Surrogate-model predictions for materials that may not exist (not calculations)

1. Ir(001) on Sr-ended SrSnO$_{3}$(010): ML-r2SCAN+rVV10 with HSE06 band edges Φ$_{Bn}$ 0.65 eV
2. non-crystalline Ni–B–H (12 at.% Ni, 77 at.% B and 11 at.% H, ρ = 2.501 g/cm³): ML-DFT (r2SCAN) (remark: a learned potential made the glass) static relative permittivity ε$_{r}$ 17.5
3. film of NaCl(100) on Nb$_{2}$O$_{5}$(100): ML-r2SCAN+rVV10 with HSE06 band edges band offset VBM(NaCl) − VBM(Nb$_{2}$O$_{5}$) 0.53 eV
4. Dy2PdGeO6 (P-4m2), interstitial Dy: ML-r2SCAN with HSE06 band edges (remark: further charges may be stable; 4f levels left out) (0/-) level relative to the valence band maximum 2.76 eV
5. Sc2ZnGa3 (R-3m): ML-DFT (r2SCAN) modulus of rigidity 67 GPa
6. monoclinic Sr$_{6}$CoGe$_{2}$O$_{12}$ (C2/m, #12): ML-r2SCAN+U (remark: without LO-TO splitting) highest-frequency Γ mode without LO–TO splitting 725 1/cm
7. tetragonal Fe$_{15}$GaTe$_{4}$(115) slab (P4/mmm, #123): an ML model of the study of adsorption in HSE06+D4 (starting from r2SCAN's structures) HSE06-D4 E$_{ad}$ of O -0.53 eV
8. Zn$_{0.75}$Mg$_{0.25}$Se$_{0.375}$Te$_{0.625}$/AlP$_{1-x}$Sb$_{x}$ (x = 0.4375) grown on GaAs(001): ML-HSE06+SOC (remark: this method failed a lab check) band offset CBM(AlP$_{0.5625}$Sb$_{0.4375}$) − CBM(Zn$_{0.75}$Mg$_{0.25}$Se$_{0.375}$Te$_{0.625}$) -0.38 eV